Note: every value here is a machine-learned estimate of the named method's result; none was calculated or measured. Some random noise has been added.

The vacancy-dopant cluster binding energy (amount by which the neutral cluster lies below all its isolated neutral parts) that ML-predicted HSE assigns to the BiS3V cluster in Si-I is 10.21 eV.
The binding energy (positive if they attract) (between neutral defects) obtained with ML-predicted HSE for the complex formed by tellurium at the oxygen position and an aluminum interstitial in cuprite red copper oxide is 0.4 eV.
For the F_i defect at the interface of lanthanum on silicon(110) (remark: an idealized interface), ML-predicted r²SCAN gives the interfacial dopant segregation energy as about -3.16 eV.
For a system consisting of an interstitial Ag atom at the silicon(001) face beneath a layer of a-Ga$_{0.7}$La$_{0.3}$O$_{1.5}$ (remark: an idealized interface; a learned potential made the glass), the ML-predicted r²SCAN interfacial segregation energy is about -1.7 eV.
Within the ML-predicted r²SCAN approximation, the impurity-modified work of separation for a film of Al$_{3}$Sc(111) on Zr-terminated zirconium diboride (0001) with 0.19 ML of C at the interface (remark: not checked against measurements) takes the value 3.6 J m-2.
Using ML-predicted HSE, we find that the binding energy for neutral defects (> 0 is attractive) for a defect pair of Au at an interstitial site and Fe at an interstitial site (Auᵢ–Feᵢ) in HfO₂ (Pca2₁) is about 3.00 eV.
Estimated solute segregation energy (energy with the dopant at its preferred interface site less that with it in the semiconductor) for the Au interstitial where pentatantalum trisilicide (relaxed from COD 1528331) meets silicon(111) (remark: an idealized interface) (ML-predicted r²SCAN): -2.01 eV.
The interstitial binding energy (relative to the existing neutral cluster and a distant neutral interstitial, positive if bound) for the S_i defect bound to a dopant-vacancy complex of composition ZnV in diamond cubic Si, according to ML-predicted HSE, is 5.6 eV.
Going by ML-predicted HSE, the sequential binding energy (energy with which the preformed neutral cluster holds one further neutral interstitial) for the complex formed when interstitial Pd joins a vacancy with two Sb on neighbouring lattice sites in elemental silicon should be 3.0 eV.
If you need the binding energy E$_b$ (neutral defects, positive if bound) for the Be–Cd complex (Be$_\text{Si}$–Cd$_\text{Si}$) in zincblende Si$_{0.5}$Ge$_{0.5}$ (F$\bar{4}$3m, ordered alloy), ML-predicted HSE gives about 0.7 eV.
Within the ML-predicted HSE approximation, the complex binding energy for neutral defects (positive = bound) for a defect pair of oxygen in an interstitial position and silicon on a lattice site in germanium takes the value 0.7 eV.
ML-predicted HSE | substitutional As on the Y site adjacent to interstitial C in cubic yttrium oxide (Ia-3) | binding energy of the complex (positive if bound) for neutral pair from neutral constituents | 3.8 eV
Modelling titanium nitride (001) deposited over 0.11 ML of Mn on calcium fluoride (110) (remark: this method failed a lab check: a work of adhesion's change between two substrates) with ML-predicted r2SCAN+rVV10, one finds that the relaxed separation energy per unit area is 0.8 J m-2.
Checked the ML-predicted r²SCAN segregation energy (final minus initial energy as the dopant leaves the semiconductor interior for the best interface site) for Bi at a site normally held by Ge in the interfacial region of dizirconium silicide (relaxed from COD 2310931)/germanium(001) (remark: an idealized interface) and got -1.7 eV.
ML-predicted HSE | the defect formed when a vacant Te site captures a single S adatom in ML molybdenum ditelluride | neutral-pair binding energy | about 3.9 eV
